Read every value below as a machine-learned estimate of what the stated method would give, not as a calculation or measurement. Some random noise has been added.

With exchange and correlation described by estimated r2SCAN, the interface segregation energy (referenced to the dopant inside the semiconductor, negative if the best interface site attracts it) for the Pd interstitial at the interface between Au (fcc) and Si(111) (remark: an idealized interface) is -1.6 eV.
If you need the defect-defect binding energy for Nb occupying one Al site paired with an extra F atom between lattice sites at nearest-neighbour distance in θ-Al2O3 (remark: all defects neutral), estimated HSE06 gives 6.3 eV.
Estimated neutral-pair binding energy (positive when the pair is more stable than its separate neutral parts) for a pair of adjacent defects in SiGe, ordered as zinc blende (the real alloy is random) comprising substitutional Br on the Ge site and a single Cu interstitial (estimated HSE06): 1.4 eV.
Question: For the interface between Pt(111) and SnO2(101) (rutile structure) containing 2.8 atoms/nm² of B (remark: not checked against measurements), what is the work of separation in estimated r2SCAN? Answer: 1.33 J/m2.
The interfacial work of separation (both surfaces relaxed, impurity retained by the one that binds it more strongly) that estimated r2SCAN assigns to an overlayer of Os(0001) on C-ended tungsten carbide-type WC(0001) with 4.6e14 Ti atoms per square centimetre at the buried interface (remark: not checked against measurements) is 2.44 J/m2.
Within estimated HSE06, the pair dissociation energy (energy needed to split the neutral pair into isolated neutral defects) for litharge-type SnO containing the La-on-Sn substitution and the Mg_Sn substitutional defect as nearest neighbours comes to 0.21 eV.
As for the first-neighbour pair formed by one H atom in an interstitial position and Si occupying one O site in rutile TiO2 (remark: all defects neutral), the defect-defect binding energy with estimated HSE06 comes out at 1.4 eV.
For the O_i defect next to a single Cl interstitial in wurtzite ZnO, the binding energy (separated minus paired, all defects neutral) at the estimated HSE06 level of theory is about 0.95 eV.
For the Zn-on-Si substitution at the boundary between Si(110) and a film of Pd (remark: an idealized interface), estimated r2SCAN gives the interfacial segregation energy as -2.20 eV.
For the complex binding energy (sum of the two neutral formation energies minus that of the neutral pair) of substitutional B on the Hf site directly beside S occupying one O site in hafnon, HfSiO4, estimated HSE06 yields 2.3 eV.
Question: For S at a site normally held by Si at the junction of Ir (fcc) and Si(111) (remark: an idealized interface), what is the interfacial segregation energy (energy at the preferred interface site, taking the semiconductor interior as zero) in estimated r2SCAN? Answer: -2.2 eV.
System: a single C interstitial at the interface between amorphous Sc2O3 and Si3Ge(001) (remark: an idealized interface; a learned potential made the glass); functional: estimated r2SCAN; dopant segregation energy (positive if the dopant prefers the semiconductor interior to every interface site): about -1.72 eV.
For a system consisting of Sb occupying one O site with Pd occupying one Al site as its nearest neighbour in LaAlO3 (R-3c), the estimated HSE06 binding energy (separated minus paired, all defects neutral) is 1.4 eV.
[estimated HSE06] The complex binding energy (sum of the two neutral formation energies minus that of the neutral pair) for the nearest-neighbour pair of Te on the O sublattice and As on the O sublattice in MgO is 0.09 eV.
At the estimated HSE06 level, the pairwise binding energy for the nearest-neighbour pair of the C_Ga substitutional defect and one Ni atom in an interstitial position in zinc-blende GaP (remark: all defects neutral) is 1.52 eV.
